Approximate values: calculated results with some random noise added.

The approximate HSE prediction for the E(dopant in In0.5Al0.5P) − E(dopant in In0.5Ga0.5P) of Zn substituting for Al, Ga or In at the In0.5Al0.5P/In0.5Ga0.5P(001) interface (1.55×10¹⁴ cm⁻²) is 0.27 eV.
Checked the approximate r²SCAN binding energy of the complex (positive if bound) for Mg(Al)^-1 + V(N)^+2 -> (Mg(Al)–V(N))^+1 for Mg on Al's site next to a vacancy of N in wurtzite AlN (P63mc) and got about 1.51 eV.
We report the approximate HSE binding energy of the complex (positive if bound) for neutral defects for a defect pair of S at the O position and a Zn self-interstitial in ZnO as about 0.59 eV.
We consider Sn_Ge or Sn_Si at the Ge/Si0.25Ge0.75(001) heterointerface (1.59×10¹⁴ cm⁻²) (remark: the alloy is an ordered stand-in), for which the approximate r²SCAN band offset shift (Ge − Si0.25Ge0.75) is about 0.00 eV.
The value we adopt for the approximate r²SCAN+rVV10 with HSE06 band edges band offset CBM(MgI2) − CBM(BN) of MgI2 on BN is -1.7 eV.
Turning to V(O)-mediated S(O) diffusion in garnet Y3Al5O12 (Ia-3d, #230, 2+ charge state), the approximate HSE energy of the highest saddle point for an impurity jump amounts to 0.93 eV.
The predicted band offset CBM(ZnS0.625Te0.375) − CBM(MgS) for MgS/ZnSTe (Te content 37.5%), strained to GaAs (110), using approximate HSE06 + SOC, is about -0.5 eV.
When a defect pair of C at the Si position and the H interstitial in beta-Si3N4 is treated with approximate HSE, the metastable (0/-1) level's depth below the conduction band minimum is about 3.02 eV.
For substitutional In on Ge or Si sites at the Si/Si0.75Ge0.25(001) heterointerface (1.66×10¹⁴ cm⁻²) (remark: the alloy is an ordered stand-in), we find the approximate r²SCAN ΔE (substituting for Si in Si0.75Ge0.25 atomic layer 2, relative to the main interface site) to be -0.01 eV.
The value we adopt for the approximate r²SCAN work per unit area to separate the interface without relaxation of RhZr on amorphous Al2O3 (remark: a learned potential made the glass) is about 3.14 J/m^2.
